Machine-learning estimates, not calculations

According to ML-r2SCAN+rVV10, CoAl(100) on In(110) has an ideal work of separation of 3.68 J/m^2.